Surrogate-model predictions

surrogate r2SCAN+rVV10 run on P-6m2 MoP(0001) on P-31c Ti3O(0001) finished: work of separation per unit area = 5.27 J/m²
surrogate r2SCAN+rVV10 run on Pm-3m TiRe(111) on P63/mcm Ta5N6(0001) finished: work of separation per unit area = 4.19 J/m²
surrogate r2SCAN+rVV10 run on tetragonal TaO₂(100) with a B2 SmRh(100) overlayer finished: work of separation per unit area = 2.34 J/m²
surrogate r2SCAN+rVV10 run on P6/mmm NbB2(0001) on P63/mmc Er(0001) finished: work of separation per unit area = 4.67 J/m²
surrogate r2SCAN+rVV10 run on trigonal SrZn₂As₂(10-11) with a cubic CaSe(100) overlayer finished: work of separation per unit area = 0.75 J/m²
surrogate r2SCAN+rVV10 run on Ce(111)/Pt-terminated PtCoO₂(0001) (remark: this method has passed no lab check, and failed one on pairs that react) finished: interface separation energy = 5.64 J/m²
surrogate r2SCAN+rVV10 run on face-centered cubic Ni(111) with a cubic V₃Ge(100) overlayer finished: work of separation per unit area = 4.39 J/m²
surrogate r2SCAN+rVV10 run on ε-Ni₃N(0001) with an α-Al(100) overlayer finished: work of separation per unit area = 4.16 J/m²
surrogate r2SCAN+rVV10 run on orthorhombic Ir₂Si(001) with a trigonal ZrTe₂(0001) overlayer finished: work of separation per unit area = 0.99 J/m²
surrogate r2SCAN+rVV10 run on R-3m RbTmS2(0001) on Pnma PbCl2(001) finished: work of separation per unit area = 0.27 J/m²
surrogate r2SCAN+rVV10 run on Fm-3m NdSe(100) on Fd-3m LaMg2(100) finished: work of separation per unit area = 1.23 J/m²
surrogate r2SCAN+rVV10 run on L21 Co₂FeGa(100) with a cubic Nb₃Sn(100) overlayer finished: work of separation per unit area = 4.09 J/m²
surrogate r2SCAN+rVV10 run on cubic Bi₂Sn₂O₇(110) with a cubic AlP(110) overlayer finished: work of separation per unit area = 1.36 J/m²
surrogate r2SCAN+rVV10 run on AgMg(110)/CoSi(001) (remark: this method has passed no lab check, and failed one on pairs that react) finished: interface separation energy = 2.41 J/m²
surrogate r2SCAN+rVV10 run on Pm-3m HfRu(110) on Pmc21 AlGaN2(100) [wurtzite (11-20)] (remark: this method failed a lab check: work of separation) finished: work of separation per unit area = 2.81 J/m²
surrogate r2SCAN+rVV10 run on cubic Ge(110) with an orthorhombic SiS₂(010) overlayer finished: work of separation per unit area = 0.21 J/m²
surrogate r2SCAN+rVV10 run on cubic Ca(110) with a tetragonal FePt(101) overlayer finished: work of separation per unit area = 2.55 J/m²
surrogate r2SCAN+rVV10 run on P-3m1 Ag2F(10-10) on Fdd2 PdF4(010) (remark: this method failed a lab check: work of separation) finished: work of separation per unit area = 1.98 J/m²
surrogate r2SCAN+rVV10 run on monoclinic MoO₂(10-1) with a hexagonal MoC(11-20) overlayer finished: work of separation per unit area = 3.78 J/m²
surrogate r2SCAN+rVV10 run on tetragonal Ni₃P(100) with a cubic YSe(100) overlayer finished: work of separation per unit area = 2.4 J/m²
surrogate r2SCAN+rVV10 run on α-Ti₃SiC₂(0001) with an oP₁₀-CrB₄(001) overlayer finished: work of separation per unit area = 5.2 J/m²
surrogate r2SCAN+rVV10 run on hexagonal SrCuAs(10-10) with a tetragonal Mo₂N(001) overlayer (remark: this method failed a lab check: work of separation) finished: work of separation per unit area = 1.69 J/m²
surrogate r2SCAN+rVV10 run on hexagonal Pt₂B(0001) with a cubic V₃Sb(110) overlayer finished: work of separation per unit area = 5.14 J/m²
surrogate r2SCAN+rVV10 run on P63/mmc Ti2AlC(0001) on I41/amd YSi2(001) finished: work of separation per unit area = 3.71 J/m²
surrogate r2SCAN+rVV10 run on W(110)/Sb₂O₃(100) (remark: this method failed a lab check: a work of adhesion's change between two substrates) finished: interface separation energy = 0.88 J/m²
surrogate r2SCAN+rVV10 run on P4/mmm TiAl(101) on P-6m2 WC(10-11) finished: work of separation per unit area = 4.35 J/m²
surrogate r2SCAN+rVV10 run on cubic BAs(111)A with a hexagonal AuSn(0001) overlayer (remark: this method failed a lab check: work of separation) finished: work of separation per unit area = 1.91 J/m²
surrogate r2SCAN+rVV10 run on Imm2 Cu2GeTe3(010) on R-3m RbSmO2(0001) (remark: this method failed a lab check: work of separation) finished: work of separation per unit area = 0.39 J/m²
surrogate r2SCAN+rVV10 run on NaCl-type TmN(100) with a tetragonal Mo₅Si₃(100) overlayer (remark: this method failed a lab check: work of separation) finished: work of separation per unit area = 2.9 J/m²
surrogate r2SCAN+rVV10 run on cubic NbO(100) with a rhombohedral Ti₈C₅(01-12) overlayer finished: work of separation per unit area = 4.98 J/m²
surrogate r2SCAN+rVV10 run on face-centered cubic Pb(100) with a cubic Ba₃SnO(110) overlayer finished: work of separation per unit area = 0.95 J/m²
surrogate r2SCAN+rVV10 run on Cmcm VB(010) on Fm-3m PaN(100) finished: work of separation per unit area = 2.97 J/m²